Learned estimates of DFT results for materials that may not exist

* interface between Re (0001) and Al-terminated Ti<sub>2</sub>AlN (0001): ML-r2SCAN+rVV10 (remark: this method failed a lab check) ideal work of separation (W<sub>sep</sub>) 4.34 J/m^2
* interface between Ta (110) and OsB<sub>2</sub> (110): ML-r2SCAN+rVV10 (remark: this method failed a lab check) ideal work of separation (W<sub>sep</sub>) 5.23 J/m^2
* interface between Cr (110) and WB (112): ML-r2SCAN+rVV10 (remark: this method failed a lab check) ideal work of separation (W<sub>sep</sub>) 4.48 J/m^2
* interface between Sn (100) and Pt<sub>2</sub>Si (112): ML-r2SCAN+rVV10 (remark: this method failed a lab check) ideal work of separation (W<sub>sep</sub>) 1.93 J/m^2
* Na(110) on YPO4(100) (zircon structure): ML-r2SCAN+rVV10 (remark: this method failed a lab check) ideal work of separation (W<sub>sep</sub>) 0.54 J/m^2
* interface between Au (001) and BaSO<sub>4</sub> (100): ML-r2SCAN+rVV10 (remark: this method failed a lab check) ideal work of separation (W<sub>sep</sub>) 0.44 J/m^2
* interface between Ir (001) and N-terminated Ta<sub>2</sub>N (0001): ML-r2SCAN+rVV10 (remark: this method failed a lab check) ideal work of separation (W<sub>sep</sub>) 3.23 J/m^2
* Al(111) on MoB2(01−12) (rhombohedral MoB2 structure): ML-r2SCAN+rVV10 (remark: this method failed a lab check) ideal work of separation (W<sub>sep</sub>) 3.09 J/m^2
* Cu(001) on ZrO2(210) (polar orthorhombic hafnia structure): ML-r2SCAN+rVV10 (remark: this method failed a lab check) ideal work of separation (W<sub>sep</sub>) 1.19 J/m^2
* interface between CuZn (110) and KCl (001): ML-r2SCAN+rVV10 (remark: this method failed a lab check) ideal work of separation (W<sub>sep</sub>) 0.29 J/m^2
* AgMg(110) on Sc2Si2O7(110) (thortveitite structure): ML-r2SCAN+rVV10 (remark: this method failed a lab check) ideal work of separation (W<sub>sep</sub>) 0.76 J/m^2
* interface between Cu (001) and ZnTiO<sub>3</sub> (0001): ML-r2SCAN+rVV10 (remark: this method failed a lab check) ideal work of separation (W<sub>sep</sub>) 1.19 J/m^2
* interface between W (110) and LiGaO<sub>2</sub> (100): ML-r2SCAN+rVV10 (remark: this method failed a lab check) ideal work of separation (W<sub>sep</sub>) 2.59 J/m^2
* interface between Ce (111) and Zr-terminated Zr<sub>2</sub>SnC (0001): ML-r2SCAN+rVV10 (remark: this method failed a lab check) ideal work of separation (W<sub>sep</sub>) 3.02 J/m^2
* CuPd(110) on HfSi(210) (FeB structure): ML-r2SCAN+rVV10 (remark: this method failed a lab check) ideal work of separation (W<sub>sep</sub>) 3.65 J/m^2
* interface between Sc (0001) and Zr-terminated SrZrO<sub>3</sub> (101): ML-r2SCAN+rVV10 (remark: this method failed a lab check) ideal work of separation (W<sub>sep</sub>) 2.03 J/m^2